ML estimates:

* Al3O6B (Pm), (1 0 0) facet: ML-DFT-r2SCAN surface energy 1.01 J/m²
* YLaRb2Se4 (P2/m), (0 0 1) facet: ML-r2SCAN+rVV10 surface energy 0.50 J/m²
* RhInO3 (R-3), (10-14) facet: ML-DFT-r2SCAN surface energy 1.55 J/m²
* FeCo2B (Cmcm), (1 0 0) facet: ML-DFT-r2SCAN surface energy 2.81 J/m²
* GaNbCo2 (P4/mmm), (1 0 3) facet: ML-DFT-r2SCAN surface energy 2.31 J/m²
* CdB2GeP4 (Pmn21), (100) surface: ML-r2SCAN+rVV10 surface energy 0.96 J/m²
* TlIn2GaTe4 (I222), (031) surface: ML-r2SCAN+rVV10 surface energy 0.32 J/m²
* Al8Si (C2/m), (0 0 1) facet: ML-DFT-PBEsol surface energy 0.99 J/m²
* Pt2Rh (P63/mmc), (20-21) surface: ML-DFT-r2SCAN surface energy 1.99 J/m²
* Sn6Ta2Se (C2/m), (001) surface: ML-DFT-r2SCAN surface energy 0.45 J/m²
* CoSc3 (Pm-3n), (1 1 0) facet: ML-DFT-r2SCAN surface energy 1.30 J/m²
* Ti2Ge (P-62m), (30-31) facet: ML-DFT-r2SCAN surface energy 2.08 J/m²